Properties predicted by machine learning (not calculations).

When CoCu2O4Sc (P-3m1, no. 164) is calculated with ML-r2SCAN+U, the valence-band hole effective mass within the ab plane is 3.3 mₑ. We ran ML-r2SCAN meta-GGA on Ag2F3O3 (R-3, no. 148) and found that its valence-band hole effective mass within the ab plane is 4.8 mₑ. When ErH3La3O18Se4Y7 (R-3m, no. 166) is calculated with ML-r2SCAN+rVV10, the valence-band hole effective mass within the ab plane is 1.38 mₑ. We ran ML-r2SCAN+rVV10 on LiScSeTe (R3m, no. 160) and found that its valence-band hole effective mass within the ab plane is 0.33 mₑ. When Bi2O6Tl3Y (P-3m1, no. 164) is calculated with ML-r2SCAN meta-GGA, the valence-band hole effective mass within the ab plane is 0.95 mₑ. We ran ML-r2SCAN meta-GGA on Cs8K3NiPS14 (I4/mcm, no. 140) and found that its valence-band hole effective mass within the ab plane is 10.1 mₑ. We ran ML-r2SCAN meta-GGA on Ca6N3I2Cl (P-3m1) and found that its valence-band hole effective mass within the ab plane is 3.4 mₑ. We ran ML-r2SCAN+U on BaO3Zn (I-4, no. 82) and found that its valence-band hole effective mass within the ab plane is 5.3 mₑ.